amorphous indium gallium tin magnesium oxide (In0.57Ga0.17Sn0.16Mg0.1O1.53) / ML-r²SCAN+rVV10 (remark: a learned potential made the glass) / mass density 6.3 g cm⁻³